francium antimonide (Fr3Sb) (P6_3/mmc, #194) by ML-r2SCAN+rVV10 → ħω_p 0.32 eV
Nb2CAs (P6_3/mmc, #194), (0001) surface plane by an ML model of the study of adsorption in HSE06 (starting from r2SCAN's structures) → E_ads(H) from HSE06 -1.03 eV
niobium molybdenum oxide (Nb12MoO33) (C2, #5), pair of Mo_Nb and Nb_Mo antisite defects, charge: 0 by ML-r2SCAN meta-GGA → E_f (close antisite pair) 0.34 eV
Ni(001) deposited on BaSO4(001) (baryte structure) by ML-r2SCAN+rVV10 with HSE06 band edges → φ_Bn 3.91 eV
strontium ruthenium bromide (SrRuBr6) (P-1, #2), (01-1) surface plane, from the bulk band edges by ML-r2SCAN meta-GGA → ionization potential 6.39 eV
GaAgTeS (Cc, #9), Mn_Ga by an ML model of the study of a defect (r2SCAN+rVV10, against HSE06's band edges) (remark: further charges may be stable) → mid-gap defect formation energy in the most favourable chemical-potential limit 0.32 eV
a-Si0.35Ta0.35Al0.3O1.26N0.51 by ML-r2SCAN meta-GGA (remark: a learned potential made the glass) → form. energy -2.35 eV/atom
a-Al2O3-In2O3-SnO2-Ga2O3 (27.6 mol% Al2O3, 24.4 mol% In2O3 and 5.5 mol% Ga2O3, balance SnO2) by ML-r2SCAN+rVV10 (remark: a learned potential made the glass) → density (d) 5.60 g/cc
P2_1/m MoTe2(001) deposited on I4/mmm Ba2HfS4(001), fit 2 by ML-r2SCAN+rVV10 with HSE06 band edges (remark: this method failed a lab check) → φ_Bn 0.86 eV
Ba6ScCrB6O18 (R-3, #148) by ML-HSE06 hybrid DFT → electronic dielectric constant 3.21
barium thulium niobium oxide (Ba2TmNbO6) (Fm-3m, #225), N_O, in the growth that favours it most by ML-r2SCAN with HSE06 band edges (remark: further charges may be stable) → midgap formation energy 1.57 eV
Al2SiNi2SeO10 (Pnnm, #58) by ML-r2SCAN+U → electron band mass 0.70 m_0
P-3m1 CaMg2Sb2(0001) covered by Pn-3m SiC2N4(110) by ML-r2SCAN+rVV10 with HSE06 band edges → ΔE_v (SiC2N4 relative to CaMg2Sb2) -3.12 eV
Pb2NaIO6 (Pa-3, #205), Vac_O by ML-DD-RSH-CAM (remark: further charges may be stable) → ε(1+/0) − E_v 2.27 eV
molybdenum oxide (Mo2O3) (P-4m2, #115), (100) surface plane by ML-r2SCAN meta-GGA → E_vac − E_F 4.48 eV
junction between Al0.1875Ga0.8125Sb and In0.375Al0.625As0.125Sb0.875 on In0.875Al0.125As(001) by ML-HSE06 + spin-orbit coupling (remark: this method failed a lab check) → ΔE_c (In0.375Al0.625As0.125Sb0.875 relative to Al0.1875Ga0.8125Sb) 0.16 eV
Zr2TiMg3 intermetallic (R-3m, #166) by ML-r2SCAN meta-GGA → modulus of rigidity 43.3 GPa
In4Ac2Ca2Si2S15 (P2_1/c, #14) by ML-r2SCAN meta-GGA → formation enthalpy -1.41 eV/atom
junction between GaSb and In0.5Al0.5As on InP(001) by ML-HSE06 + spin-orbit coupling (remark: this method failed a lab check) → ΔE_v (GaSb relative to In0.5Al0.5As) 1.15 eV
barium sulfide (BaS2) (C2/c, #15), N_S, in the growth that favours it most by ML-r2SCAN+rVV10 with HSE06 band edges (remark: further charges may be stable) → midgap formation energy 3.82 eV
crystalline Pd/a-HfO2, with 4.5 O/nm² at the interface by ML-r2SCAN meta-GGA (remark: a learned potential made the glass) → work per unit area to separate the interface without relaxation 1.87 J/m^2
CoLiSi2O6 (C2/c, #15) by ML-r2SCAN meta-GGA → static ε_r 8.7
P4/nmm PbBrF(001) on I-42d CuGaS2(101) by ML-r2SCAN+rVV10 with HSE06 band edges → ΔE_v (PbBrF relative to CuGaS2) -1.99 eV
GaN covered by a-Ga0.6Er0.4O1.09N0.27 by ML-r2SCAN with hybrid band edges (remark: a learned potential made the glass; this method failed a lab check; 4f levels left out) → conduction band discontinuity (Ga0.6Er0.4O1.09N0.27 relative to GaN) 0.66 eV